Learned estimates of DFT results for materials that may not exist (not calculations):

According to ML-r²SCAN+rVV10, amorphous Ge8Te82S10 (remark: a learned potential made the glass) has a ΔEf of 0.08 eV/atom. According to ML-r²SCAN+rVV10, amorphous Zr28Sb27Zn23Al22 oxide (remark: a learned potential made the glass) has a density of 5.22 g/cm³. According to ML-r²SCAN+rVV10, R-3 chromium germanium telluride (0001) on top of P-4m2 InGaAs2(100) [zincblende (110)] (remark: this method failed a lab check) has a work of separation per unit area of 0.26 J/m^2. According to ML-r²SCAN, the Ge_Au + Au_Ge antisite pair in CaAu6Ge2 in #191 (charge: 0) has a formation energy of a pair of neighbouring anti-site defects of 0.39 eV. At the ML-HSE06 + spin-orbit coupling level, the AlGaN (Al content 68.75%)/InGaN (In content 12.5%) heterojunction, strained to GaN (10−10) (remark: this method failed a lab check) shows a band offset VBM(Al0.6875Ga0.3125N) − VBM(In0.125Ga0.875N) of -0.51 eV. According to ML-r²SCAN with HSE06 band edges, a film of VCoSi on gallium nitride (000-1) (remark: this method failed a lab check) has an n-SBH of 0.91 eV. At the ML-r²SCAN level, Zr3Ag2Zn2 in #139 shows a bare plasma frequency ωpl of 3.69 eV. At the ML-r²SCAN level, sulfur dissolved at low concentration in Ni shows a heat of solution ΔH_sol from the pure element of 0.42 eV. At the ML-r²SCAN+rVV10 level, amorphous Sb58Te32S10 (remark: a learned potential made the glass) shows a Young's modulus of 24.4 GPa. At the ML-r²SCAN level, the (11-20) surface plane of Nb3CoOs in #166 shows a vacuum work function of 4.19 eV. According to ML-r²SCAN, neutral V_O in RbYNiWO6 in #4 (O-rich) has a formation enthalpy of 5.36 eV. According to ML-r²SCAN, a crystalline In3V/a-ZrO2 gate stack (remark: a learned potential made the glass) has an unrelaxed Wad of 1.00 J/m^2.